Machine-learning estimates, not calculations

estimated DFT-HSE06 run on diamond-cubic Ge, Bi_Ge–Li_i finished: binding energy (positive if they attract) (Fermi level at the conduction band's bottom) = 0.06 eV
ML-predicted DFT-HSE06 run on zinc-blende SiGe, S_Si–Li_i, ordered alloy structure finished: binding energy (positive if they attract) (Fermi level at the valence band's top) = -0.61 eV